Estimates for ideal, clean interfaces

1. cubic YNiBi(100)/cubic Ge(100) interface: ML-estimated r2SCAN+rVV10 work of separation W_sep 1.83 J/m2
2. cubic BaSnO3(100)/cubic CsAu(110) interface: ML-estimated r2SCAN+rVV10 work of separation W_sep 0.96 J/m2
3. orthorhombic VB(010)/monoclinic HfTe3(001) interface: ML-estimated r2SCAN+rVV10 work of separation W_sep 2.28 J/m2
4. cubic perovskite RbGeI3(100)/tetragonal Cu2ZnSnSe4(001) interface: ML-estimated r2SCAN+rVV10 work of separation W_sep 0.4 J/m2
5. P63/mmc Zn(0001) on P4/mmm CoPt(001): ML-estimated r2SCAN+rVV10 work of separation W_sep 3.8 J/m2
6. F-43m SiC(110) on P63/mmc WSe2(0001): ML-estimated r2SCAN+rVV10 work of separation W_sep 0.41 J/m2
7. rhombohedral RbDyO2(10-14)/rhombohedral MgAl2Se4(0001) interface: ML-estimated r2SCAN+rVV10 work of separation W_sep 0.33 J/m2
8. P-3m1 ZrS2(0001) on Fd-3m Ca2Ta2O7(100): ML-estimated r2SCAN+rVV10 work of separation W_sep 0.46 J/m2